{"formula": "BaPd₂", "sg": "C2/c", "xc": "ML-r2SCAN", "ρ(300 K) [μΩ cm]": 33}